# Properties predicted by machine learning for materials that may not exist (not first-principles results)

Calculations on BiSbAs₂S₄O₄ (space group C2/c, No. 15) with ML-r²SCAN yield a phonon free energy F_ph(100 K) of 44 meV/atom.